Crystal, Method, Remark, Work of separation [J/m²]
"Pm-3m TiRe(100) on Cmcm ZrSi2(021), fit 2", ML-r2SCAN+rVV10, this method failed a lab check, 5.02
cubic Al (111)/orthorhombic SrV2O6 (001), ML-r2SCAN+rVV10, this method failed a lab check, 1.17
hexagonal LiPd (10-11)/cubic Li2O (111), ML-r2SCAN+rVV10, this method failed a lab check, 0.77
tetragonal WSi2 (001)/orthorhombic SrBi2Ta2O9 (100), ML-r2SCAN+rVV10, this method failed a lab check, 2.53
Pm-3m CoAl(110) on Pm-3m BaSnO3(100), ML-r2SCAN+rVV10, this method failed a lab check, 2.15
orthorhombic Nb2B3 (111)/orthorhombic Rh2S3 (100), ML-r2SCAN+rVV10, this method failed a lab check, 2.36
Fm-3m ZrC(100) on Fm-3m Fe3Al(110), ML-r2SCAN+rVV10, this method failed a lab check, 2.87
rhombohedral SrSn2As2 (0001)/orthorhombic BeSiN2 (100), ML-r2SCAN+rVV10, this method failed a lab check, 0.82
Immm V3B4(001) on P42/mnm SnO2(100), ML-r2SCAN+rVV10, this method failed a lab check, 3.89
tetragonal SrWO4 (001)/hexagonal WC (11-20), ML-r2SCAN+rVV10, this method failed a lab check, 1.87
R-3c GaF3(10-14) on P4/nmm BaHBr(001), ML-r2SCAN+rVV10, this method failed a lab check, 0.63
F-43m LiZnN(110) on F-43m SiC(110), ML-r2SCAN+rVV10, this method failed a lab check, 2.76
"cubic YAg (100)/tetragonal CdZnTe2 (100) [zincblende (110)], fit 2", ML-r2SCAN+rVV10, this method failed a lab check, 1.89
orthorhombic BaGeO3 (001)/tetragonal Cu2CdSnTe4 (001), ML-r2SCAN+rVV10, this method failed a lab check, 0.50
"Fm-3m Au(111) on Fm-3m Cu(100), fit 2", ML-r2SCAN+rVV10, this method failed a lab check, 2.92
tetragonal HfH2 (112)/monoclinic B4C (010), ML-r2SCAN+rVV10, this method failed a lab check, 3.62
"Fm-3m TaN(100) on P63/mmc Ti2GaN(0001), fit 3", ML-r2SCAN+rVV10, this method failed a lab check, 4.04
monoclinic LiTa3O8 (110)/orthorhombic CdP2 (100), ML-r2SCAN+rVV10, this method failed a lab check, 0.52
F-43m GaSb(110) on C2/m Ga2O3(100), ML-r2SCAN+rVV10, this method failed a lab check, 0.27
cubic PdCu3 (110)/rhombohedral MgTiO3 (01-12), ML-r2SCAN+rVV10, this method failed a lab check, 1.34
Pm-3m TbMg(110) on Pnma FeB(210), ML-r2SCAN+rVV10, this method failed a lab check, 3.29
tetragonal Li2CN2 (101)/orthorhombic InVO4 (010), ML-r2SCAN+rVV10, this method failed a lab check, 0.89
cubic CaS (100)/cubic LiH (100), ML-r2SCAN+rVV10, this method failed a lab check, 0.42
cubic AlP (111)B/cubic PbS (111), ML-r2SCAN+rVV10, this method failed a lab check, 1.11
cubic Ac (111)/cubic Al (100), ML-r2SCAN+rVV10, this method failed a lab check, 2.02
cubic ZrB12 (110)/trigonal SrZn2As2 (10-11), ML-r2SCAN+rVV10, this method failed a lab check, 1.37
orthorhombic Ru2Si (010)/tetragonal TiAl3 (101), ML-r2SCAN+rVV10, this method failed a lab check, 4.45
"tetragonal Pt2Si (101)/cubic Ca (111), fit 2", ML-r2SCAN+rVV10, this method failed a lab check, 2.83
"Ibam SiS2(010) on R-3m NaHoS2(0001), fit 2", ML-r2SCAN+rVV10, this method failed a lab check, 0.18
"hexagonal Hf (0001)/orthorhombic ZrSi2 (021), fit 4", ML-r2SCAN+rVV10, this method failed a lab check, 3.85
P6/mmm ScB2(10-11) on Fm-3m RbH(110), ML-r2SCAN+rVV10, this method failed a lab check, 0.90
cubic TmIn3 (100)/tetragonal BaTiO3 (100), ML-r2SCAN+rVV10, this method failed a lab check, 2.28